Output of a DFT surrogate.

[ML-r2SCAN meta-GGA] SmHf₂Mg₂ZnBi₂Sb₄ (space group No. 129): elastic shear modulus = 36.3 GPa
[ML-r2SCAN meta-GGA] NiGa/AlGaN₂(101̄0) interface: interface energy E_int = 1.62 J/m²
[ML-HSE06 hybrid DFT] amorphous Mg42Se41Y17 oxynitride with 31% N (remark: a learned potential made the glass): estimated bandgap energy with band tails included = 3.68 eV
[ML-r2SCAN+rVV10] amorphous Si-Y-O (cation ratio Si:Y = 92:8) (remark: a learned potential made the glass): Young's modulus = 68 GPa